Machine-learning estimates, not calculations

| crystal | space group | system | theory | result |
|---|---|---|---|---|
| cubic Y2O3 | #206 | vacancy-Sc pair (V_O–Sc_Y) | estimated HSE06 hybrid DFT | pairing energy (positive = bound) for Fermi energy at mid-gap 0.48 eV |
| diamond-cubic Ge | - | substitutional vanadium dopant complexed with a substitutional S dopant | surrogate HSE06 hybrid DFT | pairing energy (positive = bound) for Fermi energy at the valence band edge 0.68 eV |